Machine-learning estimates, not calculations

{"compound": "magnesium oxide", "system": "carbon-on-oxygen substitution adjacent to cobalt in an interstitial position (C_O–Co_i)", "method": "ML-predicted HSE06", "complex binding energy (C_O (q = +4) + Co_i (q = +3) → (C_O–Co_i) (q = +7), isolated defects minus complex) [eV]": -2.78}
{"compound": "indium phosphide", "system": "fluorine-on-phosphorus substitution adjacent to a strontium-on-indium substitution (FP–SrIn)", "method": "surrogate HSE06", "complex binding energy (F_P (q = +2) + Sr_In (q = -1) → (F_P–Sr_In) (q = +1), isolated defects minus complex) [eV]": 1.65}
{"compound": "alpha-quartz silica", "system": "beryllium-on-silicon substitution adjacent to copper in an interstitial position (Be_Si–Cu_i)", "method": "estimated HSE06", "complex binding energy (E_F at the VBM, isolated defects minus complex) [eV]": 1.44}
{"compound": "tungstenite (tungsten disulfide)", "space_group": "P63/mmc", "system": "fluorine-on-sulfur substitution adjacent to a tungsten vacancy (FS–VW)", "method": "estimated HSE06", "complex binding energy (F_S (q = 0) + V_W (q = -1) → (F_S–V_W) (q = -1), isolated defects minus complex) [eV]": 2.43}
{"compound": "3C-SiC", "space_group": "F-43m", "system": "Be on Si's site next to Sb on Si's site", "method": "surrogate HSE06", "complex binding energy (Be_Si (q = -1) + Sb_Si (q = +1) → (Be_Si–Sb_Si) (q = 0), isolated defects minus complex) [eV]": 0.6}
{"compound": "zinc-blende ZnS", "space_group": "F-43m", "system": "S on Zn's site next to Ti on Zn's site", "method": "ML-estimated HSE06", "complex binding energy (neutral defects, isolated defects minus complex) [eV]": 0.88}
{"compound": "sinoite (disilicon dinitride oxide)", "system": "potassium-on-silicon substitution adjacent to nitrogen on the oxygen site (KSi–NO)", "method": "ML-HSE06", "complex binding energy (K_Si (q = 0) + N_O (q = 0) → (K_Si–N_O) (q = 0), isolated defects minus complex) [eV]": 2.24}
{"compound": "rhombohedral lanthanum aluminate", "system": "hydrogen in an interstitial position adjacent to lithium in an interstitial position (H_i–Li_i)", "method": "estimated HSE06", "complex binding energy (neutral defects, isolated defects minus complex) [eV]": 2.59}
{"compound": "gallium nitride", "system": "hydrogen in an interstitial position adjacent to potassium in an interstitial position (H_i–K_i)", "method": "estimated HSE06", "complex binding energy (H_i (q = -1) + K_i (q = +1) → (H_i–K_i) (q = 0), isolated defects minus complex) [eV]": 0.93}
{"compound": "zinc oxide", "system": "silver-on-zinc substitution adjacent to nickel in an interstitial position (Ag_Zn–Ni_i)", "method": "estimated HSE06", "complex binding energy (E_F at midgap, isolated defects minus complex) [eV]": 1.18}
{"compound": "c-indium oxide", "system": "copper-on-indium substitution adjacent to an oxygen vacancy (CuIn–VO)", "method": "ML-estimated HSE06", "complex binding energy (E_F at the CBM, isolated defects minus complex) [eV]": 2.35}
{"compound": "cubic boron arsenide", "space_group": "F-43m", "system": "carbon-on-arsenic substitution adjacent to chromium in an interstitial position (C_As–Cr_i)", "method": "surrogate HSE06", "complex binding energy (C_As (q = -1) + Cr_i (q = 0) → (C_As–Cr_i) (q = -1), isolated defects minus complex) [eV]": 0.44}